SiSrBON glass (28.8 at.% Si, 10.4 at.% Sr, 2.5 at.% B, 30.8 at.% O and 27.4 at.% N) | ML-r²SCAN (remark: a learned potential made the glass) | zero-frequency dielectric constant: 8.6
C$_{15}$H$_{14}$O$_{5}$S (space group C2/m) | ML-r2SCAN and r2SCAN+rVV10 | optical dielectric constant: 2.92